compound	symmetry	method	remark	result
graphite–ML WSSe (S side down) interface	-	ML-r²SCAN+rVV10	-	unrelaxed interfacial cleavage energy 0.3 J m⁻²
Cs2Cu2TiSe4	P4_2/mcm	ML-r²SCAN+rVV10	-	shear modulus 21 GPa
ZnGeTeO6	P1	ML-r2SCAN	-	shear modulus 64 GPa
Ag2Bi2NpTe6	C2/m	ML-HSE06	-	predicted band gap 0.8 eV
amorphous Al81Sr19 oxide	-	ML-r2SCAN	a learned potential made the glass	total dielectric constant (electronic + ionic) 9
Na8Ba3SrMg4(PO4)8	P-3	ML-r2SCAN	-	shear modulus 52 GPa
Ca3GaN3	P6_3/m	ML-r²SCAN+rVV10	-	predicted band gap 1.2 eV
MnNbCr5Cu6S16	R3m	ML-r2SCAN	-	K0 83 GPa